Throughout this document, values are a machine-learned model's estimates of what the named functional would produce, not calculations or measurements. Some random noise has been added.

Note on the Ga-on-Si substitution next to interstitial Co in SiGe, ordered as zinc blende (the real alloy is random): association energy (energy released on pairing, with all species neutral) with surrogate HSE06 is 1.2 eV.
The predicted binding energy for Ba on the Si sublattice next to an interstitial Hf atom in silicon (remark: all defects neutral), using surrogate HSE06, is about 2.5 eV.
With exchange and correlation described by surrogate HSE06, the association energy (energy released on pairing, with all species neutral) for SiGe, ordered as zinc blende (the real alloy is random) with the B-on-Si substitution sitting right next to the Sc_Ge substitutional defect is 0.79 eV.
Evaluating the neutral binding energy (referenced to the two isolated neutral defects, positive if pairing is favoured) for a single Ni interstitial paired with the Ca_Si substitutional defect at nearest-neighbour distance in SiGe, ordered as zinc blende (the real alloy is random) with surrogate HSE06 gives 1.9 eV.
